According to ML-r2SCAN+U, BaCo(PO₄)(OH) (P2₁2₁2₁, No. 19) has a ΔEf of -2.40 eV per atom.
At the ML-r2SCAN level, MnTi₂O₂S₂ (C2/m, No. 12) shows a ΔEf of -2.13 eV per atom.